Surrogate-model predictions

Within ML-predicted DFT-HSE06, the lithium-hydrogen pair (Li_i–H_i) in alpha-GaN is found to have a binding energy E_b (neutral defects, positive if bound) of 1.75 eV.

The lithium-arsenic pair (Li_i–As_Si) in zinc blende Si0.5Ge0.5 (alloy with ordered site occupancy) was studied in estimated DFT-HSE06, where its binding energy E_b (As_Si^1+ + Li_i^1+ → (As_Si–Li_i)^2+, positive if bound) equals -0.35 eV.

Cu on Hf's site next to Re on Hf's site in monoclinic HfO2 (P21/c) was studied in estimated DFT-HSE06, where its binding energy E_b (E_F at the CBM, positive if bound) equals -0.93 eV.

Interstitial argon diffusion in Y2O3 (Ia-3) (bixbyite, q=0) was studied in ML-predicted DFT-r2SCAN, where its migration barrier equals 1.38 eV.